Approximate values from a learned model for possibly hypothetical materials

Calculations on La$_{4}$ScSe$_{5}$ (lanthanum scandium selenide) (space group No. 139) with ML-r2SCAN yield an imaginary part of the dielectric function at 633 nm of 3.3.
Calculations on the junction between In$_{x}$Ga$_{1-x}$As (x = 0.3125) and aluminum antimonide, (001) orientation, at the in-plane lattice constant of In$_{0.75}$Al$_{0.25}$As with ML-HSE06 with spin–orbit coupling yield a predicted E$_{g}$(first layer) of 0.394 eV.
Calculations on a neutral Au vacancy in LaAu2S2 (space group I41/amd) (Au-rich) with ML-r2SCAN+rVV10 yield a formation energy before relaxation of 0.84 eV.
Calculations on Bi$_{2}$SSe$_{2}$ (space group No. 166) with ML-r2SCAN+rVV10 yield a m* of holes parallel to the (001) plane of 0.38 m_e.
Calculations on intermetallic RaMg$_{6}$Al$_{4}$ (space group No. 139) with ML-r2SCAN+rVV10 yield a solar-weighted absorptance of an optically thick sample of 26.5 %.
Calculations on intermetallic La$_{2}$CuPt$_{2}$Zn$_{3}$ (space group No. 8) with ML-r2SCAN yield a DOS at E$_{F}$ of 0.476 per eV per atom.
With ML-r2SCAN, we obtain for intermetallic ZrNb$_{2}$Al$_{5}$ (space group No. 139) a √⟨v_F²⟩ of 4.74 ×10⁵ m/s.
Calculations on HgPb2Sb2 (space group I4/mmm) with ML-r2SCAN+rVV10 yield an E-modulus of 36.2 GPa.
With ML-r2SCAN+U shifted to the HSE06 gap, we obtain for Cl$_{2}$FeO$_{8}$ (space group No. 1) a direct contribution to the absorption coefficient at 589 nm of 0.1 per μm.
Calculations on Pt4CuPd5 (space group P4/mmm) with ML-r2SCAN yield a maximum Drude plasma frequency of 6.41 eV.
With ML-r2SCAN with HSE06's shift, we obtain for a-In$_{0.45}$Ta$_{0.42}$Zn$_{0.13}$O$_{1.855}$ (remark: a learned potential made the glass; this method failed a lab check) an optical constant n at 633 nm of 2.082.
Calculations on Sr$_{3}$Te$_{2}$ (strontium telluride) (space group No. 166) with ML-r2SCAN+rVV10 yield a R(550 nm) of 15.8 %.